Estimated by a model fitted to DFT

## cubic Nb₃Pt(111)/cubic DyH₂(111) stack
ML-predicted r²SCAN+rVV10 results
work of separation (WoS): 2.81 J m⁻²

## orthorhombic Y₃Ge₅(010)/hexagonal Re(10-10) stack
ML-predicted r²SCAN+rVV10 results
work of separation (WoS): 3.2 J m⁻²

## CsCl-type NdZn(111)/cubic KCl(100) stack
ML-predicted r²SCAN+rVV10 results
remark: this method failed a lab check: work of separation
work of separation (WoS): 0.48 J m⁻²

## cubic ZrRh₃(111)/cubic CuCl(110) stack
ML-predicted r²SCAN+rVV10 results
remark: this method failed a lab check: work of separation
work of separation (WoS): 1.65 J m⁻²

## β′-NbRu(101)/orthorhombic Y₃TaO₇(100) stack
ML-predicted r²SCAN+rVV10 results
remark: this method failed a lab check: work of separation
work of separation (WoS): 1.88 J m⁻²

## fcc Pt(111)/cubic RuSi(100) stack
ML-predicted r²SCAN+rVV10 results
remark: this method failed a lab check: work of separation
work of separation (WoS): 4.13 J m⁻²

## Pm-3n V3Ge(110) on Fm-3m NaCl(100)
ML-predicted r²SCAN+rVV10 results
remark: this method failed a lab check: work of separation
work of separation (WoS): 0.84 J m⁻²

## trigonal TiTe₂(0001)/chalcopyrite MgGeP₂(110) stack
ML-predicted r²SCAN+rVV10 results
remark: this method failed a lab check: work of separation
work of separation (WoS): 0.26 J m⁻²